# Neural-network predictions for possibly hypothetical materials

| Crystal | Symmetry | Functional | Hole effective mass mh* [m_e] |
|---|---|---|---|
| Cs₂LiZn₂F₇ (cesium lithium zinc fluoride) | I4/mmm, #139 | ML-r2SCAN meta-GGA | 2.73 |